# Properties predicted by machine learning (not first-principles results)

ML-r2SCAN with HSE06 band edges gives a palladium-for-hafnium substitution in La2MgHfO6 (R-3, No. 148) (under the most favorable growth conditions for the defect) (remark: further charges may be stable) a ΔHf (EF = E_VBM + Eg/2) of 0.4 eV.
an ML model of the study of a defect (r2SCAN, against HSE06's band edges) predicts that a hydrogen interstitial defect in ordered Sc0.25Al0.75N (Cm, No. 8) (remark: further charges may be stable) has a mid-gap defect formation energy in the most favourable chemical-potential limit of 1.4 eV.
an ML model of the study of a defect (r2SCAN, against HSE06's band edges, with one trapped carrier's self-interaction removed) predicts that interstitial Sn in Be2SiO4 (P-42m) (remark: further charges may be stable) has a mid-gap defect formation energy in the most favourable chemical-potential limit of 7.4 eV.
ML-r2SCAN with HSE06 band edges gives antisite rubidium on the fluorine sublattice in CsRb2CdF5 (Immm, No. 71) (under the most favorable growth conditions for the defect) (remark: further charges may be stable) a ΔHf (EF = E_VBM + Eg/2) of 1.7 eV.
ML-r2SCAN with HSE06 band edges predicts that Bi on Si's site in Fe3Ga2Si3 (P-1) (in the growth that favours it most) (remark: further charges may be stable) has a ΔHf (EF = E_VBM + Eg/2) of 2.6 eV.
ML-r2SCAN+rVV10 with HSE06 band edges gives a phosphorus-for-sulfur substitution in TiS3 (P21/m, No. 11) (under the most favorable growth conditions for the defect) (remark: further charges may be stable) a ΔHf (EF = E_VBM + Eg/2) of 2.0 eV.
ML-r2SCAN with HSE06 band edges predicts that a sulfur-for-phosphorus substitution in Li5TiP3 (C2/c, No. 15) (under the most favorable growth conditions for the defect) (remark: further charges may be stable) has a ΔHf (EF = E_VBM + Eg/2) of 0.4 eV.
ML-r2SCAN+rVV10 with HSE06 band edges gives a chlorine-for-oxygen substitution in LaO2 (P21/c, No. 14) (under the most favorable growth conditions for the defect) (remark: further charges may be stable) a ΔHf (EF = E_VBM + Eg/2) of 2.0 eV.
ML-r2SCAN with HSE06 band edges predicts that a niobium-for-hafnium substitution in In2Hf2O7 (C2/m, No. 12) (under the most favorable growth conditions for the defect) (remark: further charges may be stable) has a ΔHf (EF = E_VBM + Eg/2) of -0.3 eV.
an ML model of the study of a defect (r2SCAN, against HSE06's band edges) gives a manganese-for-boron substitution in BN (F-43m, No. 216) (remark: further charges may be stable) a mid-gap defect formation energy in the most favourable chemical-potential limit of 5.6 eV.
ML-r2SCAN with HSE06 band edges gives a hydrogen interstitial defect in K4P2O7 (P63/mmc, No. 194) (under the most favorable growth conditions for the defect) (remark: further charges may be stable) a ΔHf (EF = E_VBM + Eg/2) of 1.5 eV.
ML-r2SCAN with HSE06 band edges gives an iron vacancy in Fe2Se3 (Cmc21, No. 36) (under the most favorable growth conditions for the defect) (remark: further charges may be stable) a ΔHf (EF = E_VBM + Eg/2) of 0.9 eV.
an ML model of the study of a defect (r2SCAN+rVV10, against HSE06's band edges) gives an oxygen interstitial defect in AgZnGaTe3 (Cm, No. 8) (remark: further charges may be stable) a mid-gap defect formation energy in the most favourable chemical-potential limit of 1.6 eV.
ML-r2SCAN+rVV10 with HSE06 band edges predicts that Zn vacancy in BeZnTe2 (Pmn21) (in the growth that favours it most) (remark: further charges may be stable) has a ΔHf (EF = E_VBM + Eg/2) of -0.2 eV.
an ML model of the study of a defect (r2SCAN, against HSE06's band edges) predicts that an arsenic interstitial defect in Ga4SiO8 (C2/m, No. 12) (remark: further charges may be stable) has a mid-gap defect formation energy in the most favourable chemical-potential limit of 2.4 eV.
an ML model of the study of a defect (r2SCAN, against HSE06's band edges) predicts that antisite phosphorus on the oxygen sublattice in KNa2PO4 (Pna21, No. 33) (remark: further charges may be stable) has a mid-gap defect formation energy in the most favourable chemical-potential limit of 3.1 eV.
ML-r2SCAN with HSE06 band edges predicts that a magnesium vacancy in MgZn2BeS4 (Pc, No. 7) (under the most favorable growth conditions for the defect) (remark: further charges may be stable) has a ΔHf (EF = E_VBM + Eg/2) of 1.0 eV.
ML-r2SCAN with HSE06 band edges predicts that a nitrogen-for-sulfur substitution in Cu2ZnSiS4 (I-42m, No. 121) (under the most favorable growth conditions for the defect) (remark: further charges may be stable) has a ΔHf (EF = E_VBM + Eg/2) of 1.9 eV.
ML-r2SCAN+rVV10 with HSE06 band edges gives antisite tellurium on the mercury sublattice in ordered Hg0.25Mg0.75Te (C2/m, No. 12) (under the most favorable growth conditions for the defect) (remark: further charges may be stable) a ΔHf (EF = E_VBM + Eg/2) of 1.4 eV.
ML-r2SCAN+rVV10 with HSE06 band edges predicts that P on S's site in Cd5TeS4 (I-4m2) (in the growth that favours it most) (remark: further charges may be stable) has a ΔHf (EF = E_VBM + Eg/2) of 0.8 eV.
an ML model of the study of a defect (r2SCAN+rVV10, against HSE06's band edges) gives an aluminum-for-tin substitution in MgZnSn2As4 (I-4, No. 82) (remark: further charges may be stable) a mid-gap defect formation energy in the most favourable chemical-potential limit of 0.4 eV.
ML-r2SCAN+rVV10 with HSE06 band edges predicts that Cu on Zn's site in Zn2SSe (R3m) (in the growth that favours it most) (remark: further charges may be stable) has a ΔHf (EF = E_VBM + Eg/2) of 0.1 eV.
ML-r2SCAN with HSE06 band edges gives a tellurium vacancy in Ag2Al2TeS3 (C2, No. 5) (under the most favorable growth conditions for the defect) (remark: further charges may be stable) a ΔHf (EF = E_VBM + Eg/2) of 2.3 eV.
ML-r2SCAN+rVV10 with HSE06 band edges predicts that an oxygen-for-bromine substitution in Sr3Te2Br2 (I213, No. 199) (under the most favorable growth conditions for the defect) (remark: further charges may be stable) has a ΔHf (EF = E_VBM + Eg/2) of 1.1 eV.
ML-r2SCAN with HSE06 band edges gives antisite oxygen on the zinc sublattice in Zn4Si2TeSe3O3 (R3m, No. 160) (under the most favorable growth conditions for the defect) (remark: further charges may be stable) a ΔHf (EF = E_VBM + Eg/2) of 2.9 eV.
ML-r2SCAN with HSE06 band edges gives a phosphorus-for-sulfur substitution in HgS2 (Pa-3, No. 205) (under the most favorable growth conditions for the defect) (remark: further charges may be stable) a ΔHf (EF = E_VBM + Eg/2) of 1.4 eV.
an ML model of the study of a defect (r2SCAN, against HSE06's band edges) gives interstitial Li in GaAl3N4 (I-42m) (remark: further charges may be stable) a mid-gap defect formation energy in the most favourable chemical-potential limit of 1.1 eV.
ML-r2SCAN with HSE06 band edges gives Sb vacancy in Ba2YSbO6 (P21/c) (in the growth that favours it most) (remark: further charges may be stable) a ΔHf (EF = E_VBM + Eg/2) of 4.3 eV.
ML-r2SCAN with HSE06 band edges gives a hydrogen interstitial defect in CaCuAs (P4/nmm, No. 129) (under the most favorable growth conditions for the defect) (remark: further charges may be stable) a ΔHf (EF = E_VBM + Eg/2) of 1.4 eV.
ML-r2SCAN+rVV10 with HSE06 band edges predicts that an antimony-for-tellurium substitution in ZrGeTe4 (Cmc21, No. 36) (under the most favorable growth conditions for the defect) (remark: further charges may be stable) has a ΔHf (EF = E_VBM + Eg/2) of 0.6 eV.
ML-r2SCAN+rVV10 with HSE06 band edges gives a platinum vacancy in Zr2Pt2GaSb (I-42d, No. 122) (under the most favorable growth conditions for the defect) (remark: further charges may be stable) a ΔHf (EF = E_VBM + Eg/2) of 1.7 eV.
ML-r2SCAN+rVV10 with HSE06 band edges predicts that a promethium-for-indium substitution in BaIn2Se4 (Fddd, No. 70) (under the most favorable growth conditions for the defect) (remark: further charges may be stable) has a ΔHf (EF = E_VBM + Eg/2) of 1.1 eV.